According to ML-r2SCAN, ZrMg3 (space group I4/mmm, #139) has a ρ(300 K) of 22.3 μΩ-cm.
At the ML-r2SCAN+rVV10 level, K2Ba4Sn6Hg9 (space group R-3m, #166) shows a predicted band gap of 0.00 eV.
According to ML-r2SCAN, YGa7N8 (space group P3m1, #156) has a static dielectric constant ε_0 of 11.1.
According to ML-r2SCAN+rVV10, amorphous 40.8La2O3-46.5WO3-12.7SiO2 (mol%) (remark: a learned potential made the glass) has a material density of 6.19 g/cm³.
At the ML-r2SCAN level, the (201) face of Ba2SnSbO6 (space group C2, #5) shows a surface energy γ of 0.57 J/m2.
According to ML-r2SCAN, CrCo2Ga/GaP (100) has a specific interfacial energy of 1.22 J/m2.
According to ML-r2SCAN, amorphous 87ZnO-13HfO2 (mol%) (remark: a learned potential made the glass) has a static dielectric constant of 13.9.
At the ML model of a dielectric-dependent hybrid with spin–orbit coupling level, the CaHfO3–CaZr0.75Ti0.25O3 heterointerface, coherently strained to (001)-oriented K0.5Na0.5TaO3 (remark: this method failed a lab check) shows a conduction band offset ΔE_c (positive if lower in CaHfO3) of -1.59 eV.
At the ML-HSE06 with spin–orbit coupling level, the AlGaP (Al content 56.25%)–AlAsP (P content 18.75%) heterointerface, coherently strained to (110)-oriented InP (remark: this method failed a lab check) shows a conduction band offset ΔE_c (positive if lower in Al0.5625Ga0.4375P) of 0.26 eV.
According to ML-r2SCAN+rVV10, rhombohedral RbLuO2 (10-11)/hexagonal InN (0001)A (remark: this method failed a lab check) has a work of separation per unit area of 1.26 J/m2.
According to ML-r2SCAN+rVV10, ScB2 (10−11) covered by TiN (001) (remark: this method failed a lab check) has an interface separation energy of 1.85 J/m2.
At the ML-r2SCAN with HSE06's shift level, amorphous In72Si18W6Zr4 oxide (remark: a learned potential made the glass; this method failed a lab check) shows a predicted E_Tauc of 3.17 eV.